{"compound": "triclinic magnesium hexafluorostannate", "space_group": "P-1, no. 2", "method": "ML-GW (G0W0@r2SCAN)", "predicted band gap [eV]": 10.12}
{"compound": "La0.5Bi0.5ScO3/SrZr0.25Sn0.75O3 on K0.5Ag0.5TaO3(001)", "method": "an ML model of a dielectric-dependent hybrid with spin–orbit coupling", "remark": "this method failed a lab check", "conduction band discontinuity ΔEc (positive if higher in SrZr0.25Sn0.75O3) [eV]": 0.28}
{"compound": "In0.8125Ga0.1875As0.875Sb0.125/GaSb heterostructure grown on InAs(001)", "method": "ML-HSE06 with spin–orbit coupling", "remark": "this method failed a lab check", "conduction band discontinuity ΔEc (positive if higher in GaSb) [eV]": 0.89}
{"compound": "cubic BiNiTh", "space_group": "F-43m, no. 216", "method": "ML-r2SCAN", "valence-band hole effective mass [m₀]": 0.45}
{"compound": "Fd-3m ZnGa2O4(110) on R-3 Ba2BiSbO6(11-20)", "method": "ML-r2SCAN+rVV10", "remark": "this method failed a lab check", "interface separation energy [J/m²]": 1.93}
{"compound": "amorphous Al40Hf30Y22Ni8 oxide", "method": "ML-r2SCAN+rVV10", "remark": "a learned potential made the glass", "E [GPa]": 136}
{"compound": "Pt solute in W at 550 K", "method": "ML-r2SCAN", "free energy change per solute atom on segregation from the bulk to grain boundaries [eV]": -1.75}
{"compound": "a-Si0.7Y0.18Sr0.12O1.236N0.369", "method": "ML-HSE06", "remark": "a learned potential made the glass", "predicted energy gap including band tails [eV]": 4.64}